Surrogate-model predictions

* rhombohedral LaAlO3 (R-3c), S on O's site next to a vacancy of Al: ML-estimated DFT-HSE06 binding energy of the complex (energy released on pairing) for S_O[4+] + V_Al[1+] → (S_O-V_Al)[5+] 6.54 eV